These calculated values have been blurred a little, so none is exact.

Method: approximate r2SCAN with HSE06 band edges; property: hole injection barrier; structure: the interface between YIr$_2$ and CdTe(110) (remark: this method failed its lab check); value: 0.73 eV.
What does approximate r²SCAN give for the lowest energy found relative to the nearest-neighbour configuration for defects 3.76 Å apart in charge state +3 of F on O's site next to a vacancy of O in rutile GeO2 (P42/mnm)? 0.44 eV.
With approximate HSE06 + spin-orbit coupling, the CBM of In$_{0.4375}$Al$_{0.3125}$Ga$_{0.25}$As relative to In$_{0.625}$Al$_{0.375}$As$_{0.75}$P$_{0.25}$ for the interface of In$_{0.625}$Al$_{0.375}$As$_{0.75}$P$_{0.25}$ with In$_{0.4375}$Al$_{0.3125}$Ga$_{0.25}$As, (001) orientation, at the in-plane lattice constant of InP is -0.12 eV.
For the interface between Ta$_2$Si and 6H-SiC(000$\bar{1}$) (remark: this method failed its lab check), the hole injection barrier expected from approximate r2SCAN with HSE06 band edges is about 1.7 eV.
We report the approximate HSE E$_b$ (neutral defects, energy cost of separating the pair) for the P–Al complex (PSi–AlSi) in Si$_2$N$_2$O (Cmc2$_1$) as about 5.65 eV.
Property: VBM of InAs relative to GaSb; system: the interface of InAs on GaSb(001); approximate HSE value: about -0.45 eV.
Turning to the Nb–C complex (NbZr–CO) in monoclinic ZrO$_2$, the approximate r²SCAN metastable (0/+) donor level above the valence band amounts to about 1.8 eV.
Using approximate r²SCAN, we find that the migration energy (E$_m$) for three-dimensional transport for Al migration by the vacancy mechanism in Ni (Fm-3m, fcc, on Ni's site, paired with a vacancy of Ni) is 0.95 eV.
The predicted E$_b$ (Fermi energy at mid-gap, energy cost of separating the pair) for the vacancy–Ga complex (VO–GaSn) in alpha-SnO (P4/nmm), using approximate HSE, is about 0.37 eV.
We consider CaMn on amorphous ZrO2 (remark: a learned potential made the glass), for which the approximate r²SCAN unrelaxed work of separation is about 2.70 J m⁻².
What does approximate HSE give for the E$_b$ (Fermi energy at the valence band edge, energy cost of separating the pair) of the La–La complex (LaZr–LaZr) in ZrSiO$_4$ (I4$_1$/amd)? about 0.12 eV.
Based on approximate r2SCAN+rVV10 with HSE06 band edges, the VBM of Sr$_3$Ti$_2$O$_7$ relative to Si$_3$Ge for a Sr$_3$Ti$_2$O$_7$(001) (I4/mmm)/Si$_3$Ge(110) (P$\bar{4}$m2) [diamond structure (100)] stack is estimated at about -3.69 eV.
The approximate HSE functional places the (−/+) transition level below the conduction band for a missing Sb atom (VSb) in GaSb (remark: v_Sb(-1) can rearrange into a lower defect; v_Sb can rearrange into a lower defect) at about 0.67 eV.
The approximate r²SCAN data give the (−/+) transition level above the valence band for the F–Ge complex (F$_\text{i}$–Ge$_\text{Si}$) in Si as 0.7 eV.
The short answer is that the approximate r2SCAN+rVV10 with HSE06 band edges CBM of InPO$_4$ relative to ZnGeP$_2$ for Cmcm InPO4(011) on I-42d ZnGeP2(100) is -0.11 eV.
The value we adopt for the approximate r²SCAN migration energy (E$_m$) for three-dimensional transport of N interstitial migration in CdTe (charge state 0, unpaired electrons: 1) (remark: The search reached its limit of time before it had tried every likely hop, so a lower path is likelier than usual) is about 0.72 eV.
